Calculated results with some random noise added

We ran approximate HSE06 on a S–H defect pair (S_N–H_i) in wurtzite gallium nitride [P6_3mc] and found that its trap level Et − Ev (0/+2) is 1.99 eV.
We ran approximate HSE06 on a Mg–Si defect pair (Mg_Hf–Si_Hf) in ferroelectric orthorhombic hafnium oxide (remark: some electrons of Mg_Hf–Si_Hf(-4) may be the host's own; Mg_Hf–Si_Hf(-4) may not be converged) and found that its trap level Et − Ev (−4/−3) is 5.31 eV.
When a N–Y defect pair (N_O–Y_La) in hexagonal lanthanum oxide [P-3m1] is calculated with approximate HSE06 (remark: the host may rearrange around N_O–Y_La(+2)), the trap level Et − Ev (0/+2) is 2.35 eV.
We ran approximate HSE06 on a W–vacancy defect pair (W_In–V_Ga) in IGZO [P2/m] (an ordered alloy) (remark: W_In–v_Ga can rearrange into a lower defect) and found that its trap level Et − Ev (+1/+2) is 0.69 eV.
We ran approximate HSE06 on an interstitial K atom (K_i) in α-quartz silica (remark: the host may rearrange around K_i(-1)) and found that its trap level Et − Ev (−1/+1) is 6.52 eV.
When a B–Ti defect pair (B_Si–Ti_Hf) in zircon-type hafnium silicate is calculated with approximate HSE06 (remark: the host may rearrange around B_Si–Ti_Hf(+1)), the trap level Et − Ev (0/+1) is 0.72 eV.
We ran approximate HSE06 on a Be–Li defect pair (Be_Al–Li_Al) in wurtzite aluminum nitride and found that its trap level Et − Ev (−3/−2) is 2.41 eV.
When an Al–Ga defect pair (Al_Sn–Ga_Sn) in rutile tin dioxide [P4_2/mnm] is calculated with approximate HSE06, the trap level Et − Ev (−2/−1) is 1.91 eV.
We ran approximate HSE06 on a Ta–vacancy defect pair (Ta_W–V_W) in 2H-tungsten disulfide (remark: Ta_W–v_W(-3) may not be converged) and found that its trap level Et − Ev (−3/−2) is 1.65 eV.
When a F–vacancy defect pair (F_O–V_Si) in sinoite (disilicon dinitride oxide) is calculated with approximate HSE06, the trap level Et − Ev (−2/−1) is 3.5 eV.
We ran approximate HSE06 on a Li–S defect pair (Li_Ga–S_O) in β-gallium oxide and found that its trap level Et − Ev (−2/0) is 2.6 eV.
When a F–Zr defect pair (F_O–Zr_Y) in bixbyite yttrium oxide is calculated with approximate HSE06, the trap level Et − Ev (−2/−1) is 5.13 eV.
We ran approximate HSE06 on a vacancy–H defect pair (V_O–H_i) in cubic scandium oxide [Ia-3] (remark: the atom fills the vacancy) and found that its trap level Et − Ev (0/+1) is 5.51 eV.
We ran approximate HSE06 on a Se–H defect pair (Se_P–H_i) in zincblende indium phosphide [F-43m] and found that its trap level Et − Ev (0/+2) is 0.78 eV.
When a Si–vacancy defect pair (Si_Ge–V_Ge) in rutile germanium dioxide is calculated with approximate HSE06 (remark: Si_Ge–v_Ge can rearrange into a lower defect), the trap level Et − Ev (−3/−2) is 1.66 eV.
We ran approximate HSE06 on an Al–vacancy defect pair (Al_Si–V_Si) in silicon-I (remark: at or just beyond a band edge in HSE06) and found that its trap level Et − Ev (−3/−2) is 1.49 eV.